Surrogate-model predictions

1. zinc-blende CdTe, Na_Cd-Sc_Cd pair: surrogate HSE06 pair binding energy for a Fermi level at the conduction band's bottom 0.31 eV
2. α-Al2O3, nearest-neighbor pair of the Al vacancy and Ba on the Al site: ML-estimated HSE06 energy released by the reaction Ba_Al(0) + v_Al(-1) → Ba_Al–v_Al(-1) 3.13 eV
3. monoclinic HfO2, nearest-neighbour configuration of an extra Be atom between lattice sites and Ca at a site normally held by Hf: ML-HSE06 equilibrium binding energy at the conduction band's bottom 0 eV
4. bixbyite In2O3, interstitial Na next to interstitial O: surrogate HSE06 binding energy of the neutral pair 0.4 eV
5. 4H-SiC (P63mc), substitutional Ca on the Si sublattice next to N on the C site: surrogate HSE06 E_B (neutral) 3.99 eV
6. monoclinic ZrO2, nearest-neighbour configuration of an extra Cu atom between lattice sites and the Si_Zr substitutional defect: ML-HSE06 defect-pair binding energy for Si_Zr(+1) + Cu_i(+2) → Si_Zr–Cu_i(+3) 0.85 eV
7. Hf0.5Zr0.5O2 in hafnia's polar orthorhombic form, with Hf and Zr in alternate (001) planes, Ag substituting for Hf paired with a Cd_Zr substitution: estimated HSE06 binding energy associated with Ag_Hf(0) + Cd_Zr(0) → Ag_Hf–Cd_Zr(0) 0.77 eV
8. beta-Ga2O3 (C2/m), Br_O substitutional defect next to Ca occupying one Ga site: surrogate HSE06 fixed-charge binding energy (q = +2) 0.26 eV
9. zinc-blende GaP (F-43m), nearest-neighbor pair of Ba on the Ga site and Ba on the Ga site: ML-HSE06 binding energy (positive if they attract) (Ba_Ga(-1) + Ba_Ga(0) → Ba_Ga–Ba_Ga(-1)) 0.46 eV
10. germanium, complex of Au on the Ge site and Si on the Ge site: ML-predicted HSE06 pair binding energy (Au_Ge(-2) + Si_Ge(0) → Au_Ge–Si_Ge(-2)) -0.06 eV
11. zinc-blende InP, F_P-F_P complex: ML-predicted HSE06 neutral-state association energy 0.98 eV
12. wurtzite GaN (P63mc), complex of Sc replacing a Ga atom and a C interstitial: estimated HSE06 equilibrium binding energy at the conduction band's bottom 0.65 eV
13. rock-salt MgO, nearest-neighbour configuration of the H interstitial and the Zr-on-Mg substitution: surrogate HSE06 binding energy associated with Zr_Mg(+2) + H_i(+1) → Zr_Mg–H_i(+3) -0.82 eV
14. silicon, Ca_Si-S_Si complex: ML-HSE06 binding energy for all-neutral constituents 2.97 eV
15. BN (F-43m), Ge_B-N_B pair: ML-estimated HSE06 E_B (neutral) 1.97 eV
16. zinc-blende GaAs, nearest-neighbor pair of a N_i interstitial and a Sn atom occupying a Ga site: ML-estimated HSE06 neutral-state association energy 1.19 eV
17. C (Fd-3m), F on C's site next to interstitial vanadium (V, which isn't a vacancy): estimated HSE06 pair binding energy (energy released on pairing) for (F_{C}-vanadiumᵢ)⁰ from F_{C}⁻ + vanadiumᵢ⁺ 6.57 eV
18. zinc-blende SiGe, nearest-neighbour pair of In on the Ge sublattice and the O interstitial, an ordered alloy: estimated HSE06 Fermi-level-dependent binding energy at the valence band's top 0 eV
19. zircon, ZrSiO4, complex of tantalum in place of one zirconium atom and a V_Zr vacancy: ML-predicted HSE06 pair binding energy (Ta_Zr(0) + v_Zr(-4) → Ta_Zr–v_Zr(-4)) 0.22 eV
20. β-Si3N4, C on the Si site paired with a Li_i interstitial: ML-HSE06 fixed-charge binding energy (q = +1) 0.68 eV
21. wurtzite aluminium nitride, pair made of Hf incorporated on the Al sublattice and interstitial vanadium: ML-predicted HSE binding energy Eb (neutral pair from neutral constituents, energy cost of separating the pair) 1.47 eV
22. zinc-blende ZnS, Al substituting for Zn in the first coordination shell of Sc at a site normally held by Zn: ML-estimated HSE06 binding energy (positive if they attract) (Al_Zn(+1) + Sc_Zn(+1) → Al_Zn–Sc_Zn(+2)) -0.32 eV
23. wurtzite ZnO, nearest-neighbor pair of a cobalt atom at an interstitial site and copper at a zinc site: ML-predicted HSE06 equilibrium binding energy at mid-gap 0.52 eV
24. zinc-blende GaSb (F-43m), Al_Ga-Ca_Ga complex: ML-HSE06 neutral complex dissociation energy 0 eV